At the ML model of a learned potential level, amorphous Mg37Si33Al30 oxide shows a mass per unit volume of 2.68 g/cc.
At the ML model of a learned potential level, glassy Mg₀.₃₇Si₀.₃₁La₀.₂₂Al₀.₁O₁.₄₇ shows a mass per unit volume of 3.79 g/cc.